# Properties predicted by machine learning for materials that may not exist (not simulated directly)

We ran ML-r2SCAN+rVV10 on the (001) face of Sc-Pt compound Sc3Pt2 [Pm] and found that its E_vac − E_F is 3.33 eV.

When the (10-2) face of Y4Zr6Mn9Ge5Mo6 [P1] is calculated with ML-DFT (r2SCAN), the E_vac − E_F is 3.50 eV.